Short answer: ML-estimated refraction index of Cs2RbTiF6 [#225] is 1.4.